1. Al$_7$In$_6$ (Amm2, #38): ML-DFT-r2SCAN predicted band gap 0.0 eV
2. Ag$_6$As$_4$S$_9$ (P1, #1), missing As atom ($\mathrm{v_{As}}$), optimal growth conditions for forming the defect: ML-r2SCAN with HSE06 band edges (remark: further charges may be stable) formation energy with Fermi level in mid gap 0.8 eV
3. HfCa (110) surface (P4/nmm, #129): ML-r2SCAN+D4 work function 3.2 eV
4. Au$_2$Sn$_2$In$_3$Zr$_2$Y (Pm, #6): ML-DFT-r2SCAN plasma frequency 3.2 eV
5. C$_8$H$_{12}$O$_5$ (P-1, #2): ML-r2SCAN+rVV10 mean electron effective mass 8 electron masses
6. LiAcOBr2 (P4/nmm): ML-r2SCAN+U and HSE06 electronic permittivity 3.6
7. non-crystalline Si$_{0.94}$Ba$_{0.06}$O$_{0.496}$N$_{0.963}$: ML-r2SCAN with HSE06's shift (remark: a learned potential made the glass; this method failed a lab check) predicted Tauc gap 4.8 eV
8. TbInSr$_2$O$_5$ (Cmc2$_1$, #36), 300 K: ML-DFT-r2SCAN isotopically pure lattice thermal conductivity 4 W/(m K)
9. non-crystalline SrO$_{0.899}$N$_{0.068}$: ML-r2SCAN+rVV10 (remark: a learned potential made the glass) Young's modulus 50 GPa
10. FeSc$_6$Si$_2$S$_{14}$ (P2$_1$2$_1$2$_1$, #19): ML-DFT-r2SCAN predicted band gap 0.6 eV
11. Ibam SiS$_2$ (010)/I4/mmm BaO$_2$ (001) heterojunction: ML-r2SCAN+rVV10 with HSE06 band edges valence offset (film less substrate) -1.3 eV
12. Sr2Rh3Pt (R-3m): ML-DFT-r2SCAN plasma frequency 4.0 eV
13. In0.5Al0.0625Ga0.4375As/Zn0.3125Cd0.6875S0.75Te0.25 on Zn0.4375Cd0.5625Se(001): ML-HSE06 with spin–orbit coupling (remark: this method failed a lab check) electron barrier from the first layer into the second 0.2 eV
14. SnMnO$_3$ (P-31c, #163): ML-r2SCAN, without spin-orbit coupling, averaged at 300 K, over all directions mean hole mass 5 mₑ
15. Y4Sb3Te (Pm-3m): ML-r2SCAN+rVV10 predicted band gap 0.0 eV
16. ReW$_2$C$_3$ (10-10) surface (P-62c, #190): ML-DFT-PBEsol surface energy 3.8 J/m²
17. Be$_2$SrN$_2$ (I4/mcm, #140), Li incorporated on the Be sublattice ($\mathrm{Li_{Be}}$), optimal growth conditions for forming the defect: ML-r2SCAN with HSE06 band edges (remark: further charges may be stable) formation energy with Fermi level in mid gap 1.3 eV
18. NbO$_5$As (001) surface (P2$_1$2$_1$2$_1$, #19), from the bulk band edges: ML-DFT-r2SCAN ionization potential 9.6 eV
19. spinel MgDy$_2$S$_4$: ML-DFT-r2SCAN static dielectric constant 12
20. CuZn (110) bonded to YTaO$_4$ (010): ML-r2SCAN+rVV10 with HSE06 band edges electron barrier 1.2 eV
21. amorphous Ti51Zr24B25: ML-DFT-r2SCAN (remark: a learned potential made the glass) density 5.2 g/cm³
22. GdLaO$_2$Cl$_2$ (P4mm, #99), missing La atom ($\mathrm{v_{La}}$): ML-r2SCAN+rVV10 with HSE06 band edges (remark: further charges may be stable) transition level above valence band (0/-1) 1.3 eV
23. NbGe2 on ZnO(000-1): ML-r2SCAN with HSE06 band edges (remark: this method failed a lab check) electron barrier 0.2 eV
24. Fdd2 PtF4(010) on Pca21 HfO2(110), fit 2: ML-r2SCAN+rVV10 (remark: this method failed a lab check) work of separation 1.6 J/m²
25. P-3m1 La$_2$O$_2$Se (01-11)/Pm-3m BaZrO$_3$ (100) heterojunction: ML-r2SCAN+rVV10 with HSE06 band edges valence offset (film less substrate) 1.6 eV
26. monolayer SnS on NbN(100): ML-r2SCAN+rVV10 unrelaxed work of separation 1.6 J/m²
27. CoCu$_2$Br$_5$ (Cm, #8): ML-DFT-HSE06 predicted band gap 0.2 eV
28. TlPSe₂S (Immm, orthorhombic): ML-r2SCAN+rVV10 formation energy -0.3 eV per atom
29. K4MoO4 (P-421c): ML-DFT-HSE06 predicted band gap 2.3 eV
30. Ni7Pd (I4/mmm): ML-DFT-r2SCAN formation energy 0.0 eV per atom
31. YCoAl4 (Pmma), (001) surface: ML-DFT-r2SCAN work function 3.5 eV
32. V (110) bonded to TiB (101): ML-r2SCAN+rVV10 (remark: this method failed a lab check) work of separation 5.0 J/m²